ML-DFT (r2SCAN) gives GaInAgZr (#47) an E_form of -0.4 eV atom⁻¹.
ML-DFT (r2SCAN) predicts that Y2AsSe (#166) has an E_form of -2.0 eV atom⁻¹.
ML-DFT (r2SCAN) predicts that Ta2Ti2Sr3NaN8 (#99) has an E_form of -1.4 eV atom⁻¹.
ML-DFT (r2SCAN) predicts that La2CrBiO6 (Fm-3m) has an E_form of -2.7 eV atom⁻¹.
ML-r2SCAN+rVV10 predicts that Se3O5F4 (#1) has an E_form of -1.2 eV atom⁻¹.
ML-DFT (r2SCAN) gives Rh3Si2 (#71) an E_form of -0.8 eV atom⁻¹.
ML-DFT (r2SCAN) gives Zr2SnSiSe2 (P-4m2) an E_form of -1.1 eV atom⁻¹.
ML-r2SCAN+rVV10 predicts that Bi3SiTe3 (#12) has an E_form of -0.1 eV atom⁻¹.
ML-DFT (r2SCAN) predicts that Pb2Np3Ca4Li9S18 (#44) has an E_form of -1.7 eV atom⁻¹.
ML-DFT (r2SCAN) predicts that Zr6HfSc (#38) has an E_form of 0.0 eV atom⁻¹.
ML-DFT (r2SCAN) predicts that YNi15Al4 (P4/mmm) has an E_form of -0.4 eV atom⁻¹.
ML-DFT (r2SCAN) predicts that Au12Ag3AlZr14 (#12) has an E_form of -0.5 eV atom⁻¹.
ML-r2SCAN+rVV10 gives Ga21HoTb6Cs6Te11 (#225) an E_form of -0.8 eV atom⁻¹.
ML-r2SCAN+rVV10 predicts that HgCuSCl (#51) has an E_form of -0.5 eV atom⁻¹.
ML-DFT (r2SCAN) predicts that Sc4Cr4MoPt2 (F-43m) has an E_form of -0.4 eV atom⁻¹.
ML-r2SCAN+rVV10 gives Na9V17GeO49 (P21/c) an E_form of -2.5 eV atom⁻¹.